# Values estimated by a neural network for possibly hypothetical materials

With ML-r2SCAN meta-GGA, we obtain for the (21-32) facet of ThNi2Rh3 [No. 191] a surface energy γ of 2.1 J/m^2. With ML-r2SCAN meta-GGA, we obtain for the (211) facet of Ca2AlVO5 [No. 46] a surface energy γ of 1.5 J/m^2.